melt-quenched amorphous ScTeSe (atomic ratio Sc:Te:Se = 22:44:34) by ML-HSE06 (remark: a learned potential made the glass) => predicted gap without tail states 1.7 eV
melt-quenched amorphous Si–Al–Ta–O–N (16.9 at.% Si, 14.7 at.% Al, 5.1 at.% Ta, 52.5 at.% O and 10.8 at.% N) by ML-r2SCAN (remark: a learned potential made the glass) => predicted gap with tail states 3.1 eV
melt-quenched amorphous Si–Ta–Al–O–N (21.7 at.% Si, 10.7 at.% Ta, 3.2 at.% Al, 43.8 at.% O and 20.6 at.% N) by ML-r2SCAN (remark: a learned potential made the glass) => predicted gap with tail states 2.5 eV
amorphous As55La40Al5 oxide by ML-HSE06 (remark: a learned potential made the glass) => predicted gap with tail states 5.0 eV
amorphous Ga30Si14Se56 by ML-HSE06 (remark: a learned potential made the glass) => predicted gap without tail states 2.6 eV
melt-quenched amorphous Mg–Si–O–N (31.1 at.% Mg, 13.3 at.% Si, 51.1 at.% O and 4.4 at.% N) by ML-r2SCAN (remark: a learned potential made the glass) => predicted gap with tail states 3.4 eV
melt-quenched amorphous La–Si–O (29 at.% La, 9.2 at.% Si and 61.8 at.% O) by ML-HSE06 (remark: a learned potential made the glass) => predicted gap with tail states 5.2 eV
melt-quenched amorphous Si–Mg–O–N (34.3 at.% Si, 4.7 at.% Mg, 36.6 at.% O and 24.4 at.% N) by ML-r2SCAN (remark: a learned potential made the glass) => predicted gap with tail states 3.5 eV
amorphous Ti59Sb34Ta7 oxide by ML-r2SCAN (remark: a learned potential made the glass) => predicted gap with tail states 2.8 eV
melt-quenched amorphous Si–La–Sr–O (16.5 at.% Si, 13.4 at.% La, 8.4 at.% Sr and 61.6 at.% O) by ML-HSE06 (remark: a learned potential made the glass) => predicted gap with tail states 5.5 eV
melt-quenched amorphous GaGeTeSe (atomic ratio Ga:Ge:Te:Se = 7:15:34:44) by ML-HSE06 (remark: a learned potential made the glass) => predicted gap without tail states 1.7 eV
amorphous Si69Al23Ti8 oxynitride with 30% N by ML-r2SCAN (remark: a learned potential made the glass) => predicted gap with tail states 2.2 eV
melt-quenched amorphous Al–La–Si–O (23.4 at.% Al, 14.3 at.% La, 2 at.% Si and 60.4 at.% O) by ML-HSE06 (remark: a learned potential made the glass) => predicted gap with tail states 5.3 eV
melt-quenched amorphous GeAsTeS (atomic ratio Ge:As:Te:S = 21:17:19:43) by ML-HSE06 (remark: a learned potential made the glass) => predicted gap without tail states 2.1 eV
melt-quenched amorphous SiAsTeSe (atomic ratio Si:As:Te:Se = 18:32:5:45) by ML-HSE06 (remark: a learned potential made the glass) => predicted gap without tail states 2.3 eV
melt-quenched amorphous SiTeSe (atomic ratio Si:Te:Se = 17:70:13) by ML-r2SCAN+D3 (remark: a learned potential made the glass) => predicted gap without tail states 1.1 eV